Estimates from a network trained on simulations for possibly hypothetical materials (not simulated directly):

formula & space group & method & net magnetic moment μ [μB/atom] \\
\hline
KLi2Ti3H3F18 & P1 & ML-DFT-r2SCAN & 0.000 \\
Cu4Ga7WO16 & #10 & ML-r²SCAN+U & 0.004 \\
Zr33Al12Cr2Ru & #164 & ML-DFT-r2SCAN & 0.001 \\
SrCaN6 & Pca21 & ML-r²SCAN+rVV10 & 0.000 \\